Estimates, from a fitted model

Columns: ML-estimated formation enthalpy [eV/at.]; ML-estimated total thermal conductivity [W m⁻¹ K⁻¹]; ML-estimated Debye characteristic temperature [K]; ML-estimated compression modulus [GPa]; ML-estimated modulus of rigidity [GPa]
Al$_5$Ge$_3$: -0.07, 25.9, 360, 71, 36.5
AuCa: -0.73, 58, 180, 52, 19.1
Ga$_2$SrRb$_2$Br$_2$Cl$_8$: -1.90, 0.53, 160, 14.3, 6.7
Rb$_2$TeF$_6$: -2.57, 0.81, 190, 19.2, 9.9
CaO$_2$ (space group No. 139): -2.25, 5.2, 540, 104, 54
Er3B5S2O18: -2.77, 3.36, 490, 114, 52
Eu2AsBr: -1.86, 1.86, 200, 34.1, 22.2
Ce$_{10}$Ge$_6$H$_7$C$_4$: -0.73, 2.82, 300, 74, 44.1
BaH$_4$SO$_6$ (space group No. 15): -1.75, 1.14, 290, 34.0, 12.7
PdGa$_3$: -0.41, 29.8, 300, 100, 40.7
MnI: -0.51, 1.72, 150, 21.9, 11.1
CaMg4: -0.08, 52, 370, 32.7, 20.3
Sn$_{13}$La: -0.19, 17.7, 190, 51, 20.1
Bi$_2$Ag (space group No. 139): 0.04, 15.5, 130, 55, 13.7
AuSe2Br: -0.10, 0.99, 140, 30.7, 11.7
Tl2Cd2Br9Cl9: -0.70, 0.52, 120, 13.0, 5.9